Estimates for ideal, clean interfaces

Within ML-predicted r2SCAN+rVV10, a Ti$_{2}$O$_{3}$ (01$\bar{1}$2) [R$\bar{3}$c]/InGaP$_{2}$ (100) [P$\bar{4}$m2] [zincblende (110)] stack (remark: this method failed a lab check: work of separation) is found to have an interfacial work of separation of 0.77 J/m^2.

Fm-3m Cs2PtCl6(100) on I41/a CaWO4(001) was studied in ML-predicted r2SCAN+rVV10, where its interfacial work of separation equals 0.22 J/m^2.

Within ML-predicted r2SCAN+rVV10, a W (110) [Im$\bar{3}$m]/SnSe (111) [Cmcm] stack (remark: this method failed a lab check: work of separation) is found to have an interfacial work of separation of 2.83 J/m^2.

Within ML-predicted r2SCAN+rVV10, an YMg (110) [Pm$\bar{3}$m]/ZrIr$_{3}$ (111) [Pm$\bar{3}$m] stack is found to have an interfacial work of separation of 3.51 J/m^2.

a film of Ru (0001) on Ta$_{3}$N$_{5}$ (011) was studied in ML-predicted r2SCAN+rVV10 (remark: this method failed its lab check), where its interfacial work of separation equals 2.14 J/m^2.

Within ML-predicted r2SCAN+rVV10, a SrGa$_{4}$ (101) [I4/mmm]/V$_{2}$GaC (10$\bar{1}$0) [P6$_{3}$/mmc] stack is found to have an interfacial work of separation of 1.65 J/m^2.

Within ML-predicted r2SCAN+rVV10, Pnnm CuSe2(010) on P63/mmc CuS(0001) is found to have an interfacial work of separation of 0.85 J/m^2.

Within ML-predicted r2SCAN+rVV10, a SnSe (010) [Cmcm]/InI (010) [Cmcm] stack is found to have an interfacial work of separation of 0.4 J/m^2.

Within ML-predicted r2SCAN+rVV10, an AlTi$_{4}$N$_{3}$ (0001) [P6$_{3}$/mmc]/TbZn (110) [Pm$\bar{3}$m] stack is found to have an interfacial work of separation of 3.26 J/m^2.

Cmcm YSi(010) on F-43m InAs(111)A was studied in ML-predicted r2SCAN+rVV10 (remark: this method failed a lab check: work of separation), where its interfacial work of separation equals 1.62 J/m^2.

a SrBiO$_{3}$ (011) [P2$_{1}$/c]/Si (111) [Fd$\bar{3}$m] stack was studied in ML-predicted r2SCAN+rVV10, where its interfacial work of separation equals 2.09 J/m^2.

Within ML-predicted r2SCAN+rVV10, a Bi$_{2}$Te$_{3}$ (0001) [R$\bar{3}$m]/Bi$_{2}$Te$_{2}$Se (0001) [R$\bar{3}$m] stack is found to have an interfacial work of separation of 0.3 J/m^2.

Within ML-predicted r2SCAN+rVV10, a CdCN$_{2}$ (01$\bar{1}$2) [R$\bar{3}$m]/NaInS$_{2}$ (10$\bar{1}$4) [R$\bar{3}$m] stack is found to have an interfacial work of separation of 0.46 J/m^2.

a ThRh$_{3}$ (100) [Pm$\bar{3}$m]/Mg (10$\bar{1}$1) [P6$_{3}$/mmc] stack was studied in ML-predicted r2SCAN+rVV10, where its interfacial work of separation equals 3.7 J/m^2.

a SrTiN$_{2}$ (001) [P4/nmm]/LiOH (001) [P4/nmm] stack was studied in ML-predicted r2SCAN+rVV10, where its interfacial work of separation equals 0.77 J/m^2.

a ScAl$_{3}$ (100) [Pm$\bar{3}$m]/CoPt (100) [P4/mmm] stack was studied in ML-predicted r2SCAN+rVV10, where its interfacial work of separation equals 4.4 J/m^2.

a film of Zr (0001) on RhSi (110) was studied in ML-predicted r2SCAN+rVV10 (remark: this method has passed no lab check, and failed one on pairs that react), where its interfacial work of separation equals 3.96 J/m^2.

Within ML-predicted r2SCAN+rVV10, C2/c NdNbO4(010) on P-4m2 InGaP2(100) [zincblende (110)] is found to have an interfacial work of separation of 0.48 J/m^2.

Fm-3m Au(111) on Pnma ZrPtGe(100) was studied in ML-predicted r2SCAN+rVV10, where its interfacial work of separation equals 3.42 J/m^2.

Fm-3m Co(110) on I41/amd YVO4(100) was studied in ML-predicted r2SCAN+rVV10 (remark: this method failed a lab check: work of separation), where its interfacial work of separation equals 1.16 J/m^2.

Within ML-predicted r2SCAN+rVV10, a Ti$_{3}$Se$_{4}$ (11$\bar{2}$0) [P6$_{3}$/m]/Ge$_{2}$As$_{2}$Te$_{5}$ (0001) [P$\bar{3}$m1] stack (remark: this method failed a lab check: work of separation) is found to have an interfacial work of separation of 0.19 J/m^2.

a Cu$_{3}$Al (100) [Pmmn]/Bi$_{3}$Se$_{4}$ (0001) [R$\bar{3}$m] stack was studied in ML-predicted r2SCAN+rVV10, where its interfacial work of separation equals 0.83 J/m^2.

Within ML-predicted r2SCAN+rVV10, a LaPb$_{3}$ (111) [Pm$\bar{3}$m]/Pd$_{3}$P$_{2}$S$_{8}$ (0001) [P$\bar{3}$m1] stack (remark: this method failed a lab check: work of separation) is found to have an interfacial work of separation of 0.37 J/m^2.

a Ti$_{3}$B$_{4}$ (001) [Immm]/Co$_{2}$Si (101) [Pnma] stack was studied in ML-predicted r2SCAN+rVV10, where its interfacial work of separation equals 4.65 J/m^2.